Estimates from a network trained on simulations for real and hypothetical materials

We ran ML-r²SCAN+rVV10 on amorphous Bi39Sn33Cu24Ga4 oxide (remark: a learned potential made the glass) and found that its average cation CN is 5.2.
We ran ML-r²SCAN on La2ZrAg4Be3 (P-4m2) and found that its ε_2^inter(3 eV) is 7.3.
We ran ML-r²SCAN on ZnAu6Cr (C2/m) and found that its LSPR quality factor −ε′/ε″ (λ = 633 nm) is 0.9.
We ran ML-r²SCAN on Ru3PtAl3Sn2 (P-62m) and found that its abs. cross section per particle volume (small sphere in water, 400–700 nm) is 14 μm²/μm³.